Estimates, from a fitted model

ML-estimated melting point T_m [CdPb] = 440 kelvins

Cmmm NaHgF3 shows an ML-estimated melting temperature T_m of around 935 K.